Approximate values from a learned model for possibly hypothetical materials (not calculations)

orthorhombic Ba2Zr2SeS5 (Pmc21)
functional: ML-GW (G0W0 from r2SCAN)
estimated E_gap: 1.66 eV

rhombohedral Zn3WO6 (R-3)
functional: ML-HSE06
estimated E_gap: 4.09 eV

tetragonal RbGeSb (P4/nmm)
functional: ML-HSE06 with spin-orbit coupling
estimated E_gap: 0.84 eV

monoclinic Ba2La2Ge2S9 (P21/c)
functional: ML-HSE06
estimated E_gap: 3.20 eV

triclinic Nd2Ag2SnGeSe8 (P-1)
functional: ML-HSE06
remark: 4f levels left out
estimated E_gap: 1.34 eV

monoclinic Cd2Si(P2O7)2 (C2/c)
functional: ML-HSE06
estimated E_gap: 6.05 eV

La2MnO2S2 (F222)
functional: ML-HSE06
estimated E_gap: 3.22 eV

orthorhombic CaAc2BeS5 (Pna21)
functional: ML-HSE06
estimated E_gap: 2.74 eV